Estimates for ideal, clean interfaces

tetragonal Ta4N5(100)/rhombohedral RbLuSe2(0001) by estimated r2SCAN+rVV10 (remark: this method failed a lab check: work of separation) => work of separation 0.56 J/m2